Estimates, from a fitted model

Columns: ML-estimated Debye temperature [K]; ML-estimated formation enthalpy [eV per atom]; ML-estimated Vickers hardness [gigapascals]; ML-estimated coefficient of thermal conductivity [W/(cm K)]; ML-estimated melting point [K]
Cs2GeO4, 195 -1.7 2.14 0.0111 1000
PrAgGe, 286 -0.68 3.14 0.0190 1600
HoPt2In2, 189 -0.9 4.02 0.251 1600
Mo5Si2.83P0.17, 552 -0.40 12.0 0.148 2400
INa0.8Rb0.2, 144 -1.5 0.173 0.0101 870
CsBa3TaO6, 238 -3.0 4.72 0.0088 1900
Ba0.7225Sr0.1275Ir4As12, 302 -0.53 8.4 0.0428 1600
Lu0.62Sc0.38MnSi, 373 -0.64 7.6 0.0373 1700
PrMnSn3, 216 -0.50 2.54 0.069 1200
PrB2Os3, 328 -0.30 13.7 0.126 2500
DyNiSb2, 253 -0.76 3.55 0.147 1600
Y3TlC (Pm-3m, cubic), 340 -0.64 4.96 0.0269 1900
Y0.94La0.06, 228 -0.07 0.50 0.109 1600
Ga2.92Sn0.714Ge0.306Te2, 221 -0.34 2.53 0.0218 850
MnAlPt2, 267 -0.78 4.15 0.399 1700
MgNi2In, 307 -0.26 2.45 0.78 1400